Machine-learning estimates, not calculations

compound  symmetry  system  method  remark  result
α-Al2O3  R-3c  Li on Al's site next to interstitial O  surrogate HSE06  shallow levels aren't counted  transition level above valence band (0/-1) 1.73 eV
4H-silicon carbide  -  B atom occupying a C lattice site neighboring a S atom occupying a Si lattice site  ML-predicted HSE06  shallow levels aren't counted  transition level above valence band (+1/0) 2.57 eV
ferroelectric orthorhombic hafnium oxide  -  Zr atom occupying a Hf lattice site neighboring Co in an interstitial position  ML-HSE06  shallow levels aren't counted  transition level above valence band (+3/+2) 1.57 eV